Rough figures, taken from calculations and perturbed at random.

At the approximate DFT (r2SCAN) level, the migration barrier along [0 0 1] for Ta migration by the interstitial mechanism in Si2N2O (Cmc21, orthorhombic, charge +2, unpaired electrons: 3) is about 0.87 eV.
The value we adopt for the approximate r2SCAN+rVV10 with HSE06 band edges CBO (Ge − CdZnTe₂) of a cubic Ge(100)/tetragonal CdZnTe₂(001) [zincblende (100)] heterostructure is about 0.27 eV.
In approximate r2SCAN (Ansatz, on VASP's structure), the ΔSBH for electrons associated with Sn_Ge at the a-Ti₀.₅₀(Si,Ge)0.50/Si₀.₅Ge₀.₅ contact (plane 5, site 8, 1 Ge + 3 Si neighbours, wide sample 2) is -0.13 eV.
Estimated segregation energy from bulk Si₀.₅Ge₀.₅ for Zn substituting for Ge or Si at the interface between Si₀.₅Ge₀.₅ and the Ge(001) substrate (1.55×10¹⁴ cm⁻²) (remark: the alloy is an ordered stand-in) (approximate hybrid DFT (HSE06)): about -0.34 eV.
If you need the migration energy in the (0 0 1) plane for molybdenum hopping between interstitial positions in hexagonal lanthanum sesquioxide (q=+6), approximate DFT (r2SCAN) gives about 1.28 eV.
[approximate hybrid DFT (HSE06)] The migration energy (E_m) for three-dimensional transport for gallium hopping between interstitial positions in fluorite-type calcium difluoride (q=+1) is about 1.62 eV.
The approximate hybrid DFT (HSE06) value of the binding energy of the complex ((S_C–Sn_C)′ formed from S_C′ + Sn_C×, energy cost of separating the pair) for S on C's site next to Sn on C's site in C (Fd-3m) (remark: S_C–Sn_C(-1) has rearranged away from the named sites; the host may rearrange around S_C–Sn_C(-1); S_C–Sn_C(-1) may not be converged) is 1.70 eV.
The short answer is that the approximate PBE0 binding energy of the complex ((C_O–Liᵢ)′ formed from C_O′′ + Liᵢ•, energy cost of separating the pair) for carbon incorporated on the oxygen sublattice neighboring the lithium interstitial in α-quartz silicon(IV) oxide is 3.1 eV.
The metastable (0/-) acceptor level below the conduction band that approximate hybrid DFT (HSE06) assigns to O on C's site next to interstitial H in 4H-SiC (P63mc) is 0.0 eV.
When a hexagonal SrAs(101̄0)/bixbyite Dy₂O₃(110) heterostructure (remark: 4f levels left out) is treated with approximate r2SCAN+rVV10 with HSE06 band edges, the VBO (SrAs − Dy₂O₃) is 3.36 eV.
Our approximate PBE0 estimate of the binding energy of the complex ((F_O–V_Be)′ formed from F_O• + V_Be′′, energy cost of separating the pair) for fluorine incorporated on the oxygen sublattice neighboring a beryllium-site vacancy in wurtzite beryllium monoxide (P6₃mc) is about 2.48 eV.
The binding energy of the complex (E_F at the CBM, energy cost of separating the pair) for a gallium antisite on the zinc site neighboring tin incorporated on the indium sublattice in InGaZnO₄ (indium gallium zinc oxide) (P2/m, chemically ordered alloy), according to approximate hybrid DFT (HSE06), is about -0.51 eV.
The short answer is that the approximate r2SCAN+rVV10 with HSE06 band edges CBO (MoSeTe − GaS) for a bilayer with MoSeTe on top of GaS is about -0.10 eV.
Estimated minimum computed energy of the pair at 4.37 Å relative to the pair at its shortest separation (total charge 0) for magnesium incorporated on the aluminum sublattice neighboring silicon incorporated on the aluminum sublattice in AlN (aluminium nitride) (approximate DFT (r2SCAN)): about 0.26 eV.
Note that the approximate DFT (r2SCAN) grain boundary segregation free energy for Bi dissolved in Rh at 450 K is -1.06 eV.
What does approximate hybrid DFT (HSE06) give for the binding energy of the complex (neutral pair from neutral constituents, energy cost of separating the pair) of beryllium incorporated on the indium sublattice neighboring zinc incorporated on the indium sublattice in InP (indium monophosphide) (remark: the host may rearrange around Be_In–Zn_In(0))? 0.4 eV.
